Estimated by a model fitted to DFT

## 3C-SiC, +3 state of substitutional I on the Si sublattice diffusing with a Si vacancy
surrogate r2SCAN results
migration barrier: 6.43 eV

## bixbyite Sc2O3, Sb atom at an interstitial site, q = -1
ML-r2SCAN results
hopping barrier for long-range diffusion: 1.23 eV